Si2Sb2Te in P3m1 was studied in ML-r2SCAN+rVV10, where its enthalpy of formation equals 0.12 eV atom⁻¹. SrCa3Ni in P-1 was studied in ML-r2SCAN+rVV10, where its enthalpy of formation equals 0.03 eV atom⁻¹. ScSbON2 in Fmmm was studied in ML-r2SCANh, where its enthalpy of formation equals -1.20 eV atom⁻¹. SrHgZn3Te5 in P213 was studied in ML-r2SCAN+rVV10, where its enthalpy of formation equals -0.69 eV atom⁻¹. Ag2MgGeSe4 in I-42m was studied in ML-DFT-r2SCAN, where its enthalpy of formation equals -0.54 eV atom⁻¹. Ru5RhNi6 in Immm was studied in ML-DFT-r2SCAN, where its enthalpy of formation equals 0.12 eV atom⁻¹. Ru7Nb9O32 in Fmm2 was studied in ML-DFT-r2SCAN, where its enthalpy of formation equals -2.22 eV atom⁻¹. Within ML-rev-vdW-DF2, LiHg2GaS4 in I-4 is found to have an enthalpy of formation of -0.60 eV atom⁻¹. Within ML-DFT-r2SCAN, CaLaAlIr2 in Pmma is found to have an enthalpy of formation of -0.75 eV atom⁻¹. Within ML-DFT-r2SCAN, LaHf2Nb9Te16Se4 in R3 is found to have an enthalpy of formation of -0.82 eV atom⁻¹. Pr3Cu3ZnSi2 in P-62m was studied in ML-DFT-r2SCAN, where its enthalpy of formation equals -0.44 eV atom⁻¹. Within ML-DFT-r2SCAN, Na4Zn3V3O12Cl in P63 is found to have an enthalpy of formation of -2.24 eV atom⁻¹. MnCd4SnTe6 in P-42m was studied in ML-DFT-r2SCAN, where its enthalpy of formation equals -0.45 eV atom⁻¹. Within ML-DFT-r2SCAN, YLi5S in P4/mmm is found to have an enthalpy of formation of -0.55 eV atom⁻¹. SrLa5Sb6 in C2/m was studied in ML-r2SCAN+rVV10, where its enthalpy of formation equals -1.41 eV atom⁻¹. Sc4PTeS2 in P2/m was studied in ML-r2SCAN+rVV10, where its enthalpy of formation equals -1.85 eV atom⁻¹.